Surrogate-model predictions

When inverse perovskite K₃AuO(100) on a monoclinic HfZrO₄(001) [ferroelectric hafnia (100)] substrate is calculated with ML-r2SCAN+rVV10, the work of separation is 0.7 J/m².
We ran ML-r2SCAN+rVV10 on delafossite PtCoO₂(0001) on a tetragonal MnAl(201) substrate and found that its work of separation is 5.8 J/m².
When P63/mmc ScTe(10-10) on F-43m ZnSe(111)A is calculated with ML-r2SCAN+rVV10 (remark: this method failed a lab check: work of separation), the work of separation is 0.6 J/m².
We ran ML-r2SCAN+rVV10 on orthorhombic Nb₂B₃(010) on an orthorhombic Ni₂Si(100) substrate and found that its work of separation is 4.9 J/m².